Learned estimates of DFT results for possibly hypothetical materials.

Cl3Mg [P-1], at a temperature of 300 K | ML-r²SCAN+U+rVV10 | heat capacity weighted anharmonic linewidth percent of frequency: 3.08
Ba2DyO6Ru [Fm-3m], at a temperature of 300 K | ML-r²SCAN | heat capacity weighted anharmonic linewidth percent of frequency: 1.78
MgO5Te2 [C2/c], at a temperature of 300 K | ML-r²SCAN+rVV10 | heat capacity weighted anharmonic linewidth percent of frequency: 2.42
FeMg9Mo7O31 [P42/nbc], at a temperature of 300 K | ML-r²SCAN+U | heat capacity weighted anharmonic linewidth percent of frequency: 2.27
AsGaGe4 [P3m1], at a temperature of 300 K | ML-r²SCAN | heat capacity weighted anharmonic linewidth percent of frequency: 0.48
FeGa7H8O16 [Cmc21], at a temperature of 300 K | ML-r²SCAN+U+rVV10 | heat capacity weighted anharmonic linewidth percent of frequency: 2.38
PtRb2S2 [Cmc21], at a temperature of 300 K | ML-r²SCAN | heat capacity weighted anharmonic linewidth percent of frequency: 2.15
Fr3Rb6As5Se3 [Pmma], at 300 K | ML-r²SCAN+rVV10 | heat capacity weighted anharmonic linewidth percent of frequency: 5.65
AlS (aluminum monosulfide) [Pnnm], at a temperature of 300 K | ML-r²SCAN | heat capacity weighted anharmonic linewidth percent of frequency: 0.82
Ag2S6Zn2 [C2/m], at a temperature of 300 K | ML-r²SCAN+rVV10 | heat capacity weighted anharmonic linewidth percent of frequency: 5.48
ordered Sr0.5Ca0.5ZnO2 [R-3m], at a temperature of 300 K | ML-r²SCAN | heat capacity weighted anharmonic linewidth percent of frequency: 1.89
AlSe2Zn [Pna21], at a temperature of 300 K | ML-r²SCAN | heat capacity weighted anharmonic linewidth percent of frequency: 0.95
Br5GaRa [P212121], at a temperature of 300 K | ML-r²SCAN+U | heat capacity weighted anharmonic linewidth percent of frequency: 5.23
Ga8S23Sn2Sr3Te3 [I4/m], at a temperature of 300 K | ML-r²SCAN+rVV10 | heat capacity weighted anharmonic linewidth percent of frequency: 3.17
AuHg2InSe4 [Fmmm], at a temperature of 300 K | ML-r²SCAN+rVV10 | heat capacity weighted anharmonic linewidth percent of frequency: 6.24
S2Sb2Te [C2/m], at a temperature of 300 K | ML-r²SCAN | heat capacity weighted anharmonic linewidth percent of frequency: 5.75
NaO6Sn2Ti [P-1], at a temperature of 300 K | ML-r²SCAN+U | heat capacity weighted anharmonic linewidth percent of frequency: 2.83
Tl2NiSeS [C2/m], at 300 K | ML-r²SCAN | heat capacity weighted anharmonic linewidth percent of frequency: 6.89
ZnMgS2 [I-42d], at 300 K | ML-r²SCAN | heat capacity weighted anharmonic linewidth percent of frequency: 1.09
ordered AgGaSe1.5S0.5 [C2], at a temperature of 300 K | ML-r²SCAN | heat capacity weighted anharmonic linewidth percent of frequency: 5.35
ErAlS3 [I4mm], at 300 K | ML-r²SCAN+U | heat capacity weighted anharmonic linewidth percent of frequency: 2.69
Cu2O8Pd3 [Pmn21], at a temperature of 300 K | ML-r²SCAN+U | heat capacity weighted anharmonic linewidth percent of frequency: 0.72
BaHg3O12Ti4 [Im-3], at a temperature of 300 K | ML-r²SCAN | heat capacity weighted anharmonic linewidth percent of frequency: 5.78
Er3GaS6 [Cmc21], at a temperature of 300 K | ML-r²SCAN | heat capacity weighted anharmonic linewidth percent of frequency: 1.64